Estimated by a model fitted to DFT

[ML-r²SCAN+rVV10] tetragonal MnGa(001)/orthorhombic GeAsSe(001) interface (remark: this method failed a lab check: work of separation): ideal work of separation = 1.8 J/m2
[ML-r²SCAN+rVV10] osmium(0001) bonded to Sc-terminated scandium diboride (11−21) (remark: this method has passed no lab check, and failed one on pairs that react): ideal work of separation = 3.1 J/m2
[ML-r²SCAN+rVV10] Fd-3m SrPd2(111) on R-3m PtCoO2(0001): ideal work of separation = 3.6 J/m2
[ML-r²SCAN+rVV10] rhombohedral titanium(III) oxide (01-12)/tetragonal InGaP2(100) [zincblende (110)] interface (remark: this method failed a lab check: work of separation): ideal work of separation = 0.8 J/m2
[ML-r²SCAN+rVV10] cubic HfW2(100)/cubic calcium sulfide (100) interface (remark: this method failed a lab check: work of separation): ideal work of separation = 1.4 J/m2
[ML-r²SCAN+rVV10] tetragonal FeNi(101)/orthorhombic RuAl2(111) interface (remark: this method failed a lab check: work of separation): ideal work of separation = 3.1 J/m2
[ML-r²SCAN+rVV10] titanium(0001) bonded to tantalum disilicide (0001) (remark: this method has passed no lab check, and failed one on pairs that react): ideal work of separation = 4.7 J/m2
[ML-r²SCAN+rVV10] hexagonal ruthenium(0001)/hexagonal barium aluminate (0001) interface (remark: this method failed a lab check: work of separation): ideal work of separation = 1.3 J/m2
[ML-r²SCAN+rVV10] ruthenium(0001) bonded to Si-terminated pentamolybdenum trisilicide (110) (remark: this method has passed no lab check, and failed one on pairs that react): ideal work of separation = 4.4 J/m2
[ML-r²SCAN+rVV10] cubic cesium hexachloroplumbate(IV) (100)/hexagonal aluminum nitride (11-20) interface: ideal work of separation = 0.4 J/m2
[ML-r²SCAN+rVV10] P-6m2 WN(10-10) on Pnma ZrPtGe(101): ideal work of separation = 2 J/m2
[ML-r²SCAN+rVV10] cubic cobalt monosilicide (100)/cubic strontium titanate (100) interface (remark: this method failed a lab check: work of separation): ideal work of separation = 1.5 J/m2